Calculated results with some random noise added

At the approximate HSE06 hybrid DFT level, silicon interstitial migration in ZrO$_2$ (space group P2$_1$/c) (monoclinic, net charge +4) shows an E$_m$ in the (1 0 0) plane of 2.27 eV.

According to approximate HSE06 hybrid DFT, a Cu$_\text{i}$-S$_\text{O}$ pair in alpha-quartz SiO$_2$ (space group P3$_2$21) has a pairing energy (S$_\text{O}^{×}$ + Cu$_\text{i}^{•}$ ⇌ (S$_\text{O}$–Cu$_\text{i}$)$^{•}$, positive means attraction) of 0.64 eV.

At the approximate r2SCAN meta-GGA level, Hf migration by the vacancy mechanism in GaP (space group F-43m) (zinc-blende, on Ga's site, paired with a vacancy of Ga, charge -2) shows a ΔE$_m$ for 3D migration of 2.24 eV.

At the approximate r2SCAN meta-GGA level, carbon-vacancy-assisted migration of carbon-site silicon in C (space group Fd$\bar{3}$m) (diamond-cubic, doubly negative) shows a ΔE$_m$ for 3D migration of 7.94 eV.

According to approximate HSE06 hybrid DFT, an O$_\text{N}$-Ga$_\text{Al}$ pair in AlN has a pairing energy (Ga$_\text{Al}^{×}$ + O$_\text{N}^{•}$ ⇌ (Ga$_\text{Al}$–O$_\text{N}$)$^{•}$, positive means attraction) of 0.05 eV.

At the approximate HSE06 hybrid DFT level, O migration by the vacancy mechanism in SiC (space group F-43m) (3C, on Si's site, paired with a vacancy of Si, charge 0, unpaired electrons: 2) (remark: The search reached its limit of time before it had tried every likely hop, so a lower path is likelier than usual; In r2SCAN the search met a form with two or more host atoms on other elements' sites, 4.7 eV under the path's top; The r2SCAN search in 128 sites also met a path whose top is at only about 6.1 eV; If the spin changes on the way, to 0 unpaired electrons, the barrier in r2SCAN could be as low as 4.90 eV, or lower if opposite spins part; If the spin changes on the way, to 0 unpaired electrons, the barrier in HSE06 could be as low as 5.23 eV, or lower if opposite spins part; In r2SCAN, in the smaller cell, this record's own spin lies at only 5.03 eV at the highest saddle of the path with 0 unpaired electrons) shows a ΔE$_m$ for 3D migration of 7.08 eV.

At the approximate r2SCAN meta-GGA level, titanium-vacancy-assisted migration of titanium-site indium in TiN shows a ΔE$_m$ for 3D migration of 3.78 eV.

At the approximate HSE06 hybrid DFT level, a Zn$_\text{Ga}$-Te$_\text{As}$ pair in GaAs shows a pairing energy (Te$_\text{As}^{•}$ + Zn$_\text{Ga}$′ ⇌ (Te$_\text{As}$–Zn$_\text{Ga}$)$^{×}$, positive means attraction) of 0.35 eV.

At the approximate HSE06 hybrid DFT level, a V$_\text{P}$-O$_\text{P}$ pair in InP (remark: the host may rearrange around O_P–v_P(+2); the host may rearrange around O_P–v_P(0)) shows a charge-state transition level (0/+2) referenced to the VBM of 1.11 eV.

At the approximate HSE06 hybrid DFT level, Mg on Si's site next to Mg on Si's site in β-Si3N4 (space group P63/m) (remark: the host may rearrange around Mg_Si–Mg_Si(0)) shows a pairing energy (neutral defects, positive means attraction) of 2.18 eV.

According to approximate HSE06 hybrid DFT, Ag migration by the interstitial mechanism in BAs (space group F-43m) (zinc-blende, charge +1) has a ΔE$_m$ for 3D migration of 1.3 eV.

At the approximate HSE06 hybrid DFT level, a Se$_\text{Si}$-Ge$_\text{Si}$ pair in Si shows a charge-state transition level (0/+1) referenced to the VBM of 1.19 eV.

At the approximate HSE06 hybrid DFT level, a vacancy of O next to interstitial H in HfSiO4 (space group I41/amd) shows a charge-state transition level (-2/-1) referenced to the VBM of 6.14 eV.

According to approximate HSE06 hybrid DFT, a N$_\text{O}$-Mg$_\text{Sc}$ pair in cubic Sc$_2$O$_3$ has a charge-state transition level (+1/+2) under the CBM of 3.77 eV.

At the approximate HSE06 hybrid DFT level, the point defect Ti$_\text{Mo}$ in molybdenite (MoS$_2$) (space group P6$_3$/mmc) shows a charge-state transition level (-2/-1) referenced to the VBM of 0.87 eV.

At the approximate HSE06 hybrid DFT level, the point defect Y$_\text{Hf}$ in HfO$_2$ (space group Pca2$_1$) shows an acceptor ionization energy (-1/0) of 0.5 eV.

At the approximate HSE06 hybrid DFT level, a V$_\text{O}$-Sn$_\text{In}$ pair in InGaZnO$_4$ (space group P2/m) (ordered alloy phase) shows a pairing energy (Fermi level at the conduction band minimum, positive means attraction) of -0.41 eV.

According to approximate HSE06 hybrid DFT, a Sc$_\text{Hf}$-Al$_\text{Hf}$ pair in ordered Hf$_{0.5}$Zr$_{0.5}$O$_2$ (space group Pc) (ordered alloy phase) has a pairing energy (Fermi level in the middle of the gap, positive means attraction) of -0.15 eV.

At the approximate HSE06 hybrid DFT level, an In$_\text{Zn}$-Al$_\text{Zn}$ pair in ZnSe shows a charge-state transition level (0/+2) referenced to the VBM of 2.06 eV.

At the approximate HSE06 hybrid DFT level, the point defect S$_\text{O}$ in alpha-quartz GeO$_2$ (space group P3$_1$21) (remark: the host may rearrange around S_O(+2)) shows a charge-state transition level (+1/+2) referenced to the VBM of 1.61 eV.

According to approximate HSE06 hybrid DFT, a V$_\text{O}$-F$_\text{O}$ pair in sinoite (Si$_2$N$_2$O) has a pairing energy (F$_\text{O}^{•}$ + V$_\text{O}^{×}$ ⇌ (F$_\text{O}$–V$_\text{O}$)$^{•}$, positive means attraction) of -0.01 eV.

According to approximate HSE06 hybrid DFT, an O$_\text{i}$-Sn$_\text{In}$ pair in bixbyite In$_2$O$_3$ (space group Ia$\bar{3}$) has a charge-state transition level (-1/+1) referenced to the VBM of 1.59 eV.

At the approximate HSE06 hybrid DFT level, O on N's site next to a vacancy of B in h-BN (space group P63/mmc) (remark: v_B can rearrange into a lower defect) shows a pairing energy (O$_\text{N}^{•}$ + V$_\text{B}$′ ⇌ (O$_\text{N}$–V$_\text{B}$)$^{×}$, positive means attraction) of 3.39 eV.

At the approximate HSE06 hybrid DFT level, a vacancy of Ge next to a vacancy of Si in zinc-blende SiGe (space group F-43m) (an ordered alloy) (remark: v_Ge–v_Si(0) can rearrange into a lower defect; v_Ge–v_Si can rearrange into a lower defect; v_Ge(0) can rearrange into a lower defect) shows a pairing energy (neutral defects, positive means attraction) of 1.9 eV.